Machine-learning estimates, not calculations

C2/m Pt3Si(10-1) on R-3m Bi3Se4(0001) by estimated r²SCAN+rVV10 -> work of separation 1.04 J/m²
hexagonal Ti₂AlC(0001)/L12 VRh₃(100) by estimated r²SCAN+rVV10 -> work of separation 5.51 J/m²
P63/mmc RhTe(10-11) on I-42d CdSiAs2(110) by estimated r²SCAN+rVV10 (remark: this method failed a lab check: work of separation) -> work of separation 1.25 J/m²
orthorhombic Ru₅Si₃(100)/tetragonal TiAl₃(101) by estimated r²SCAN+rVV10 -> work of separation 5.34 J/m²
Fm-3m Co(110) on R-3m Bi(01-12) by estimated r²SCAN+rVV10 -> work of separation 2.49 J/m²
hexagonal HfB₂(0001)/monoclinic V₂O₅(001) by estimated r²SCAN+rVV10 (remark: this method failed a lab check: work of separation) -> work of separation 4.81 J/m²
Os(0001) coating on W₂B(101) (CuAl2 type) by estimated r²SCAN+rVV10 (remark: this method has passed no lab check, and failed one on pairs that react) -> work of separation 5.68 J/m²
cubic LuMg(110)/layered perovskite Ca₃Ti₂O₇(110) by estimated r²SCAN+rVV10 (remark: this method failed a lab check: work of separation) -> work of separation 1.78 J/m²